Rough figures, taken from calculations and perturbed at random

According to approximate HSE06, W on Hf's site in HfO2 in Pca21 has a transition level above valence band (+2/+1) of 3.28 eV. At the approximate HSE06 level, the Sc_Ti substitutional defect and interstitial H side by side in tetragonal SrTiO3 in I4/mcm (remark: sensitive to the host's soft mode; the perfect host can distort, which the reference lacks) shows a binding energy for all-neutral constituents of 3.19 eV. According to approximate HSE06, a C_i interstitial next to a F_i interstitial in 4H-SiC (remark: the host may rearrange around C_i–F_i(0)) has a location of ε(0/-1) above the valence band edge of 2.98 eV. According to approximate HSE06, substitutional Hf on the La sublattice paired with a Zr atom occupying a La site in hexagonal La2O3 has a fixed-charge binding energy (q = +2) of 0.03 eV. At the approximate HSE06 level, N substituting for O paired with N on the O sublattice at nearest-neighbour distance in bixbyite Y2O3 shows a binding energy of the +3 complex of 4.32 eV. According to approximate HSE06, Y substituting for Hf directly beside one Y atom in place of a host Zr atom in Hf0.5Zr0.5O2 in hafnia's polar orthorhombic form, with Hf and Zr in alternate (001) planes has a fixed-charge binding energy for Y_Hf(0) + Y_Zr(0) → Y_Hf–Y_Zr(0) of 0.3 eV. According to approximate HSE06, a complex of a vacancy on the Ca site and the Ca vacancy in fluorite CaF2 (remark: the host may rearrange around v_Ca–v_Ca(-2); v_Ca–v_Ca(-3) may not be converged) has a -2/-3 level, VBM-referenced of 3.67 eV. At the approximate HSE06 level, a complex of arsenic at a gallium site and silicon at a gallium site in zinc-blende GaAs shows a ε(+2/+1) above the valence band maximum of 0.34 eV. At the approximate HSE06 level, the nearest-neighbour pair of the C-on-O substitution and one Y atom in place of a host Zr atom in monoclinic ZrO2 shows a -1/-3 level, VBM-referenced of 3.19 eV. At the approximate HSE06 level, interstitial H beside N substituting for O in beta-Ga2O3 shows a stabilization energy of the pair in N_O(+2) + H_i(+1) → N_O–H_i(+3) of -0.3 eV. At the approximate HSE06 level, F replacing an O atom beside Ag in place of one Zn atom in wurtzite ZnO in P63mc shows a defect-pair binding energy for Ag_Zn(-1) + F_O(+1) → Ag_Zn–F_O(0) of 0.96 eV. At the approximate HSE06 level, Zn on the Cu sublattice and the Cl-on-O substitution on neighbouring sites in cuprite Cu2O (remark: the host may rearrange around Cl_O–Zn_Cu(-1); the host may rearrange around Cl_O(-1)) shows a binding energy of the -1 complex of 1.16 eV. At the approximate HSE06 level, a nearest-neighbor pair of the Mg vacancy and Na in place of one Mg atom in rock-salt MgO shows a transition level below conduction band (-2/-3) of 4.87 eV. According to approximate r2SCAN, migration of interstitial N in Ag in Fm-3m (fcc) has a kinetic barrier to long-range diffusion (in all three dimensions) of 0.16 eV. According to approximate HSE06, Zr on the Al sublattice next to the Zn-on-Al substitution in α-Al2O3 (remark: Zn_Al–Zr_Al(-3) has rearranged away from the named sites; some electrons of Zn_Al–Zr_Al(-3) may be the host's own) has a -1/-3 ionization level above the VBM of 7.67 eV. At the approximate HSE06 level, the N_O-Zn_Sn complex in rutile SnO2 in P42/mnm shows a binding energy (Fermi level at mid-gap) of 3.38 eV. According to approximate HSE06, the N_Si-N_i pair in silicon has a binding energy for all-neutral constituents of 2.42 eV. At the approximate r2SCAN level, vacancy-mediated Pd_Zr (V_Zr partner) in ZrN in Fm-3m (rock-salt) shows a migration barrier (in all three dimensions) of 2.66 eV. According to approximate HSE06, the nearest-neighbour pair of an extra H atom between lattice sites and substitutional O on the P site in zinc-blende InP (remark: O_P–H_i(0) has rearranged away from the named sites) has a transition level for +2/0 relative to the VBM of 0.99 eV. At the approximate r2SCAN level, the interstitial Fe atom [0] in SiGe, ordered as zinc blende (the real alloy is random) (unpaired electrons: 2) (remark: The search reached its limit of time before it had tried every likely hop, so a lower path is likelier than usual) shows a migration barrier (in all three dimensions) of 0.77 eV. According to approximate HSE06, a nearest-neighbor pair of a vacancy on the Hf site and Si substituting for Hf in hafnon, HfSiO4 (remark: the host may rearrange around Si_Hf–v_Hf(+3); the host may rearrange around Si_Hf–v_Hf(+2)) has a position of the +3/+2 level above the VBM of 0.93 eV. At the approximate r2SCAN level, Sn_B with a neighbouring V_B with charge -2 in BN in F-43m (zinc-blende) shows a migration enthalpy (in all three dimensions) of 3.39 eV. According to approximate r2SCAN, In_Ta–V_Ta pair in TaC (rock-salt) has a migration barrier (in all three dimensions) of 5.63 eV. According to approximate r2SCAN, As migration by the vacancy mechanism in TiSi2 in Fddd (C54, on Si's site, paired with a vacancy of Si) has a migration energy (along [3 -1 0]) of 0.56 eV. At the approximate HSE06 level, a nearest-neighbor pair of a H atom at an interstitial site and Cl at a S site in zinc-blende ZnS (remark: Cl_S–H_i(+2) is lower with its parts further apart) shows a transition level above valence band (+2/0) of 1.63 eV. At the approximate HSE06 level, Zn at a Ga site beside Be on the Ga site in CuAu-type InGaAs2 (an ordered alloy) (remark: at or just beyond a band edge in HSE06) shows a CBM-referenced depth of ε(0/-2) of 0.77 eV. At the approximate HSE06 level, the H interstitial paired with the Be-on-Ga substitution at nearest-neighbour distance in wurtzite GaN in P63mc shows an equilibrium binding energy at the conduction band's bottom of 0.58 eV. According to approximate HSE06, Ga substituting for Si in the first coordination shell of Ga on the Si sublattice in α-quartz SiO2 in P3221 has a fixed-charge binding energy (q = 0) of 1.08 eV. According to approximate HSE06, the nearest-neighbour pair of the As-on-Ge substitution and F substituting for O in rutile GeO2 has a binding energy (Fermi level at the valence band's top) of -0.48 eV. At the approximate HSE06 level, Cl substituting for S next to an O atom occupying a S site in 2H-MoS2 shows a +1/0 thermodynamic level (from VBM) of 0.9 eV. At the approximate HSE06 level, Hf on In's site next to W on In's site in bixbyite In2O3 (remark: Hf_In–W_In(+4) may not be converged) shows a charge-conserving binding energy for Hf_In(+1) + W_In(+3) → Hf_In–W_In(+4) of -1.11 eV. According to approximate HSE06, F substituting for O in the first coordination shell of an interstitial H atom in α-SnO in P4/nmm has a complex binding energy with E_F at mid-gap of 0.07 eV.